To the reader: each result here is what a machine-learned model estimates the named functional would give, not a calculation or measurement. Some random noise has been added.

Property: interfacial work of separation; system: the W(110)/SiO2(0001) (quartz structure) interface after the addition of 12.2 Al atoms per square nanometre (remark: not checked against measurements); ML-predicted r2SCAN value: 0.2 J/m^2.
For the relaxed separation work for the Os(0001)/PbF2(110) (fluorite type) stack with 0.33 ML of C between the layers (remark: this method failed a lab check: a work of adhesion's change between two substrates), the ML-predicted r2SCAN+rVV10 value is 0.5 J/m^2.
[ML-predicted r2SCAN+rVV10] The work of separation (relaxed, with the impurity staying on whichever surface gives the lower energy) for the Al(111)/AlF3(01-12) (rhombohedral trifluoride type) interface with 4.2 S atoms per square nanometre (remark: this method failed a lab check: a work of adhesion's change between two substrates) is 0.64 J/m^2.
Going by ML-predicted r2SCAN, the relaxed separation work for a film of Al(001) on MgO(001) (rock salt type) with C at a coverage of 1/3 ML at the interface (remark: not checked against measurements) should be about 0.5 J/m^2.
ML-predicted r2SCAN+rVV10 puts the relaxed separation work for YOF(0001) (rhombohedral oxyfluoride type) coated with Co(0001), with N at 0.43 monolayer coverage at the boundary (remark: this method failed a lab check: a work of adhesion's change between two substrates) at about 0.5 J/m^2.
Next is Al(111) in contact with TiSi-terminated Ti5Si3(0001) (Mn5Si3 type) across an interface containing 0.86 ML of B (remark: not checked against measurements), where ML-predicted r2SCAN puts the relaxed separation energy per unit area at 2.29 J/m^2.
[ML-predicted r2SCAN+rVV10] The relaxed separation work (lower of the values for leaving the impurity on the film or on the substrate) for Zn(0001) on YF3(010) (β-YF3 type) with B impurities at 5.4e14 cm⁻² where the two meet (remark: this method failed a lab check: a work of adhesion's change between two substrates) is about 0.28 J/m^2.
Note on an overlayer of Rh(111) on LaAlO3(10-14) (rhombohedral perovskite type) with 0.55 ML of N at the buried interface (remark: not checked against measurements): work of separation (relaxed separated slabs minus the joined interface, per unit area, with the impurity on its preferred side) with ML-predicted r2SCAN is 0.6 J/m^2.
For reference, the ML-predicted r2SCAN+rVV10 relaxed work of adhesion for an interface holding Mg at 3.1 atoms per nm² between Ru(0001) and Sr-terminated SrSnO3(010) (orthorhombic perovskite type) (remark: this method failed a lab check: a work of adhesion's change between two substrates) is about 1.46 J/m^2.
The ML-predicted r2SCAN functional places the work of separation (relaxed separated slabs minus the joined interface, per unit area, with the impurity on its preferred side) for Mo(110) bonded to ZrN(110) (rock salt type) with Cl at a dose of 1.2e15 cm^-2 in between (remark: not checked against measurements) at 1.72 J/m^2.
When the Ag(001)-on-HfGeO4(001) (scheelite type) interface carrying 4.3 atoms of Mg per square nanometre (remark: not checked against measurements) is treated with ML-predicted r2SCAN, the separation energy per unit area (after relaxation, impurity kept on the side that minimizes the energy) is 0.9 J/m^2.
The predicted relaxed work of separation (impurity left on the energetically preferred surface) for the Pb(111)/MgO(110) (rock salt type) junction incorporating B at 0.57 monolayer coverage (remark: not checked against measurements), using ML-predicted r2SCAN, is 0.49 J/m^2.
The ML-predicted r2SCAN+rVV10 result for the relaxed separation work of a film of Ba(110) on B-terminated VB2(0001) (aluminium diboride type) with F at 13.0 atoms per nm² at the interface (remark: this method has passed no lab check, and failed one on pairs that react) is 2.88 J/m^2.
Checked the ML-predicted r2SCAN relaxed work of separation (impurity left on the energetically preferred surface) for the Au(111)/Ta2Si(112) (CuAl2 type) interface after the addition of an amount of B equivalent to 0.50 ML (remark: not checked against measurements) and got 2.3 J/m^2.
Turning to Pb(111) bonded to NaCl(110) (rock salt type) with B at a dose of 7.3e14 cm^-2 in between (remark: this method failed a lab check: a work of adhesion's change between two substrates), the ML-predicted r2SCAN+rVV10 relaxed adhesion energy (work per area to split the interface, minimized over which surface keeps the impurity) amounts to 0.31 J/m^2.
